Within ML-r²SCAN, TiZn3 (space group No. 221) is found to have a Drude plasma frequency calculated with r2SCAN of 4.34 eV.

La4Zn15Sb (space group No. 123) was studied in ML-r²SCAN, where its plasma energy ħω_p equals 3.63 eV.

Within ML-r²SCAN, La5Ni2Cu5 (space group C2/m) is found to have a plasma energy ħω_p of 2.90 eV.

Within ML-r2SCAN, from the Fermi surface, Y3Zr4Cr2C6 (space group No. 29) is found to have a mean intraband plasma frequency of 1.64 eV.

Within ML-r²SCAN, Ge2O (space group No. 58) is found to have a plasma energy ħω_p of 2.92 eV.

InPdGa4 (space group No. 63) was studied in ML-r²SCAN, where its plasma energy ħω_p equals 5.86 eV.

CaTa3O6 (space group No. 10) was studied in ML-r²SCAN, where its plasma energy ħω_p equals 2.13 eV.

Hf3AlSn4Rh8 (space group Pmmn) was studied in ML-r²SCAN, where its plasma energy ħω_p equals 3.33 eV.

Ba3Sr2Eu2Co10 (space group No. 143) was studied in ML-r²SCAN, where its plasma energy ħω_p equals 1.51 eV.

Within ML-r²SCAN, AlInGe (space group No. 166) is found to have a plasma energy ħω_p of 6.59 eV.

Within ML-r²SCAN, V2Mo3Rh (space group No. 141) is found to have a plasma energy ħω_p of 4.12 eV.

Within ML-r2SCAN+rVV10, CeSTe (space group No. 129) is found to have a plasma energy ħω_p of 2.91 eV.

ZrTiW2 (space group No. 216) was studied in ML-r²SCAN, where its plasma energy ħω_p equals 5.95 eV.

Within ML-r²SCAN, Sc4Pd2Ga5 (space group No. 10) is found to have a plasma energy ħω_p of 4.07 eV.

Na3Pt5 (space group No. 123) was studied in ML-r²SCAN, where its plasma energy ħω_p equals 5.32 eV.

Within ML-r²SCAN, NiPtZn3Ge2 (space group P63/mmc) is found to have a plasma energy ħω_p of 5.32 eV.

Ru2CuMn3 (space group No. 123) was studied in ML-r²SCAN, where its plasma energy ħω_p equals 3.77 eV.

Within ML-r²SCAN, La3Al4Ni4 (space group Immm) is found to have a plasma energy ħω_p of 3.25 eV.

Within ML-r²SCAN, ZrTi2Pt8 (space group No. 12) is found to have a plasma energy ħω_p of 2.71 eV.

Within ML-r²SCAN, L21 TmPd2In is found to have a plasma energy ħω_p of 6.24 eV.

La3Mg4Sn4 (space group No. 71) was studied in ML-r²SCAN, where its plasma energy ħω_p equals 2.44 eV.

Fe3Co9Cu8Pt4 (space group No. 121) was studied in ML-r²SCAN, where its plasma energy ħω_p equals 4.93 eV.

IrTaNbO7 (space group Cc) was studied in ML-r2SCAN+rVV10, where its plasma energy ħω_p equals 0.95 eV.

Within ML-r²SCAN, Zn2PtPd (space group No. 123) is found to have a plasma energy ħω_p of 6.67 eV.